Estimates, from a fitted model

# ML-estimated longitudinal velocity [km s⁻¹]; ML-estimated formation energy [eV/atom]; ML-estimated volume per atom [Å³]; ML-estimated thermal conductivity [W/m·K]; ML-estimated highest phonon frequency [cm^-1]
Ag₄PbO₄ is 3.37 -0.42 15.42 1.1 540
Na₂.₇₁Ca₀.₂₉SrSb₂ is 3.75 -0.77 30.2 1.2 200
ZrTa2 (space group Fd-3m) is 3.90 -0.05 19.94 16 220
Eu3Sn is 2.70 -0.60 35.8 1.2 110
Bi₂MnO₄ (space group I4̄2d) is 3.39 -1.48 16.12 1.8 610